Crystal & Space group & Case & Functional & Remark & Result \\
\hline
trigonal Al$_2$Co$_3$Ga$_4$Ir$_2$ (01$\bar{1}$1) surface & P$\bar{3}$m1 & - & ML-r2SCAN & - & electron work function 4.5 eV \\
BiCu8Ga7O16 & Cc & - & ML-r2SCAN & - & effective mass of holes 10 m0 \\
orthorhombic Ga$_3$Hf$_2$Zn$_2$ (103) surface & Cmcm & - & ML-r2SCAN & - & electron work function 4.3 eV \\
amorphous Se56S44 & - & - & ML-r²SCAN+rVV10 & a learned potential made the glass & elastic modulus (E) 11 GPa \\
orthorhombic AlGeHfMn$_2$ (211) surface & Amm2 & - & ML-r2SCAN & - & surface energy 1.7 J m⁻² \\
amorphous Au$_{22}$Cu$_{11}$La$_{25}$Zr$_{42}$ & - & - & ML-r2SCAN & a learned potential made the glass & formation energy E$_f$ -0.3 eV atom⁻¹ \\
orthorhombic La$_2$O$_6$Sr$_3$ & Pnnm & - & ML-r2SCAN & - & ε(0) 19 \\
orthorhombic YF$_3$(101) on top of tetragonal LaSF(001) & - & - & ML-r²SCAN+rVV10 with HSE06 band edges & - & VBM of YF$_3$ relative to LaSF -4.3 eV \\
orthorhombic InY$_2$Zn$_5$ & Cmcm & - & ML-r2SCAN & - & incompressibility 79 GPa \\
interface between Al(111) and CeO$_2$(111) & - & - & ML-r²SCAN+rVV10 with HSE06 band edges & - & barrier height Φ$_{Bn}$ 0.7 eV \\
Fm-3m ThN(111) on Fm-3m Cs2ZrCl6(100) & - & - & ML-r²SCAN+rVV10 with HSE06 band edges & this method failed a lab check & barrier height Φ$_{Bn}$ 0.7 eV \\
Pt6AuB3 & P41212 & (201) surface & an ML model of the study of adsorption in HSE06 (starting from r²SCAN's structures) & - & CO adsorption energy (HSE06) -1.6 eV \\
Y$_2$Au/H-terminated diamond(001) metal-semiconductor junction & - & - & ML-r²SCAN with HSE06 band edges & this method failed a lab check & barrier height Φ$_{Bn}$ 3.5 eV \\
Hf2Ni4Cu3 & C2/m & - & ML-r2SCAN & - & incompressibility 182 GPa \\
rhombohedral C$_3$Si$_2$Zr$_5$ (11$\bar{2}$0) surface & R$\bar{3}$m & - & ML-r2SCAN & - & electron work function 3.0 eV \\
orthorhombic Ge$_4$I$_{12}$MnSn & Amm2 & - & ML-r²SCAN+rVV10 & - & formation enthalpy -0.4 eV atom⁻¹ \\
monolayer GaSe on TiN(100) & - & - & ML-r²SCAN+rVV10 with HSE06 band edges & this method failed a lab check & barrier height Φ$_{Bn}$ 0.3 eV \\
Cu(111) contact to single-layer α-In$_2$Se$_3$ (octahedral In down) & - & - & ML-r²SCAN+rVV10 with HSE06 band edges & this method failed a lab check & barrier height Φ$_{Bn}$ -0.5 eV \\
R-3m PdCoO2(01-12) on P-3m1 Ge2Sb2Te5(0001) & - & - & ML-r²SCAN+rVV10 with HSE06 band edges & this method failed a lab check & barrier height Φ$_{Bn}$ 0.1 eV \\
monoclinic AgAlCdTe$_3$ & Cc & - & ML-r2SCAN & - & formation enthalpy -0.5 eV atom⁻¹ \\
orthorhombic Cu$_4$SSe$_5$ & Pmmn & neutral Cu monovacancy (V$_\text{Cu}$), μ_Cu at the Cu-rich limit & ML-r2SCAN & - & defect formation energy 0.8 eV \\
Ta2NiTeSe7 & P-421m & - & ML-r²SCAN+rVV10 & - & incompressibility 32 GPa \\
bilayer 1T-NbTe2 & - & - & ML-r²SCAN+rVV10 & this method failed a lab check & work of separation W$_{sep}$ 0.39 J m⁻² \\
La$_{0.8}$Hf$_{0.2}$O$_{1.37}$N$_{0.15}$/InP gate stack & - & - & ML-r²SCAN with hybrid band edges & a learned potential made the glass; this method failed a lab check & CBM of La$_{0.8}$Hf$_{0.2}$O$_{1.37}$N$_{0.15}$ relative to InP 2.3 eV \\